Values estimated by a neural network (not first-principles results).

Task: estimate the ML-DFT (r2SCAN) result for Ni4GeAs in Pnma.
Answer: imaginary dielectric function ε2 (interband only) at 0.5 eV 58

Q: What does ML-r2SCAN+rVV10 give for CsHf4Ti2Si10Te2 in R3m, rhombohedral?
A: The imaginary dielectric function ε2 (interband only) at 0.5 eV is 29.

Q: What does ML-DFT (r2SCAN) give for Sc3MgNi2 in P4/mmm, tetragonal?
A: The imaginary dielectric function ε2 (interband only) at 0.5 eV is 57.

Q: What does ML-DFT (r2SCAN) give for HoReB4 in Pbam?
A: The imaginary dielectric function ε2 (interband only) at 0.5 eV is 35.